Estimated by a model fitted to DFT

We ran ML-r2SCAN on migration of interstitial Sb in LiTaO3 (R3c) (rhombohedral, charge +3) and found that its activation energy for migration is 2.02 eV. We ran estimated r2SCAN on diffusing La interstitials with charge +3 in BN (P63/mmc) (hexagonal) and found that its hopping barrier for long-range diffusion is 0.79 eV. We ran surrogate r2SCAN on Ru on the C site paired with a C vacancy, q = +1 in 3C-SiC and found that its long-range migration barrier is 5.76 eV. When mobile interstitial Ti [+1] in InGaZnO4 (P2/m) (ordered crystalline) is calculated with surrogate r2SCAN, the migration barrier is 0.98 eV. We ran ML-estimated r2SCAN on migration of interstitial manganese in SnO (P4/nmm) (tetragonal, charge +3) and found that its migration barrier is 0.77 eV. We ran ML-estimated r2SCAN on migration of interstitial tungsten in ZnTe (F-43m) (zinc-blende, charge 0) and found that its long-range migration barrier is 1.2 eV. We ran surrogate HSE06 on Mn interstitial carrying total charge 0 in MgO (Fm-3m) (rock-salt) and found that its migration barrier is 0.25 eV. When Ag_Ni bound to a nearest-neighbour Ni vacancy in NiSi (orthorhombic) is calculated with ML-estimated r2SCAN, the migration barrier is 2.47 eV.